Estimates, from a fitted model

# ML-estimated room-temperature thermal conductivity [W m⁻¹ K⁻¹]; ML-estimated volume per atom [Å³]
EuAg2SnSe4, 0.53 26.2
CaLiF3, 3.76 11.06
Cu1.9208Na0.0392S, 1.05 15.39
CsY(MoO4)2, 2.36 17.12
ZrCuBi, 11.9 20.1
Be0.7SZn0.3, 14.7 15.90
K11YLuTe3F11, 1.27 23.2
Dy0.001Mg0.999MoO4, 2.70 13.48
rhombohedral Sr1.008Zn0.984Fe0.005Co0.0024Ni0.0006C2O6 [#148], 2.60 11.36
Eu4P2S, 1.69 28.0
CeIn4As12, 1.43 23.7
Si2Ag3PtS4, 0.72 19.21
Sr3Ho2O5Br2, 1.93 19.05
In3AsSe3, 1.50 28.4
CeOSbS2, 0.91 21.3
Sr3Sn4Te9SeS, 0.401 33.1
Cu3NbS3.25Te0.75, 2.60 21.3
K3Bi2I6Br3, 0.267 40.8
K2NaSbCl6, 0.58 29.0
LuAgMo2O8, 1.84 13.13
Nd2BaMgO5, 1.94 14.71
CsPrTe2, 1.22 41.2
LuS3, 3.80 20.6
Mn4GeTeCl2S7, 1.23 22.4